Approximate values from a learned model for possibly hypothetical materials

With ML-r2SCAN+rVV10, we obtain for C4H10Cl2NOP (space group P21/c, no. 14) a CBM effective mass of 4.1 m_0.
Calculations on Ga2FeGe (space group R3m) with ML-HSE06 hybrid DFT yield a predicted band gap of 0.00 eV.
Calculations on In0.4375Al0.5625As/Hg0.5625Cd0.4375S0.5625Se0.4375 (substrate: Ge(110)) with ML-HSE06 + SOC (remark: this method failed a lab check) yield a valence band offset Ev(In0.4375Al0.5625As) − Ev(Hg0.5625Cd0.4375S0.5625Se0.4375) of 0.31 eV.
Calculations on the (100) Se4SnZn2 surface (space group Pnma, no. 62) with ML-r2SCAN+rVV10 yield a surface formation energy of 0.41 J m⁻².
Calculations on Ir(001) on MgWO4(−111) (wolframite structure) with ML-r2SCAN+rVV10 with HSE06 band edges yield a Schottky barrier to the conduction band of 1.34 eV.
Calculations on AsCd2P3Si2 (space group C2, no. 5) with ML-r2SCAN meta-GGA yield an effective mass of holes of 0.40 m_0.
With ML-r2SCAN with HSE06 band edges, we obtain for the Yb/α-Ga2O3(0001) metal-semiconductor junction (remark: this method failed a lab check) a Schottky barrier to the conduction band of -0.08 eV.
Calculations on IrO6Ti2 (space group Pbcn, no. 60) with ML-r2SCANh yield an ε(0) of 49.6.
Calculations on Er3Si5 on c-BN(001) with ML-r2SCAN meta-GGA yield a γ_int of 2.86 J m⁻².
Calculations on GaNaO8Si3 (space group P-1, no. 2) with ML-r2SCAN meta-GGA yield a predicted band gap of 5.25 eV.
Calculations on the Si2CN4(100) (Aea2)/Cu2HgSiTe4(110) (I-42m) interface with ML-r2SCAN+rVV10 with HSE06 band edges yield a valence band offset Ev(Si2CN4) − Ev(Cu2HgSiTe4) of -2.13 eV.
Calculations on the crystalline SiN–ZrO2 interface with ML-r2SCAN meta-GGA (remark: a learned potential made the glass; this method failed a lab check) yield a gate electrode EWF of 3.76 eV.
Calculations on the (10-10) Rb6SSe2 surface (space group P31m, no. 157) with ML-r2SCAN+rVV10 yield a surface formation energy of 0.28 J m⁻².
With ML-r2SCAN+rVV10, we obtain for R3m InGaZnO4(11-20) on R-3m B6As(01-12) (remark: this method failed a lab check) a work of separation of 2.75 J m⁻².
Calculations on Ga48MnTi16Y15 (space group Cm, no. 8) with ML-r2SCAN+U yield a B0 of 95 GPa.
With ML-r2SCAN+rVV10, we obtain for the (110) ordered Mg0.5Zn0.5Br2 surface (space group I41cd, no. 110) a surface formation energy of 0.24 J m⁻².